Crystal & Symmetry & Functional & Result \\
\hline
cubic V3Sb(111) on top of tetragonal Cu2ZnSiTe4(001) & - & ML-r2SCAN+rVV10 & interface dipole -0.7 eV \\
In2MoO6 & Pbcn & ML-r2SCAN & distance to the next conduction band 0.1 eV \\